Surrogate-model predictions

Within ML-HSE06 hybrid DFT, the (Hf_Al + In_Al) complex in wurtzite AlN (No. 186) is found to have a binding energy (positive if they attract) (Hf_Al(0) + In_Al(0) → Hf_Al–In_Al(0)) of 0.14 eV.
Within ML-estimated HSE06 hybrid DFT, the (F_O + Na_Al) complex in sapphire (Al2O3) is found to have a binding energy (positive if they attract) (between neutral defects) of 8.13 eV.
Within surrogate HSE06 hybrid DFT, the (Bi_C + N_C) complex in 4H-SiC is found to have a binding energy (positive if they attract) (between neutral defects) of 1.45 eV.
C on O's site next to Ca on Hf's site in HfO2 (Pca21) was studied in surrogate HSE06 hybrid DFT, where its binding energy (positive if they attract) (C_O(+6) + Ca_Hf(-2) → C_O–Ca_Hf(+4)) equals 2.99 eV.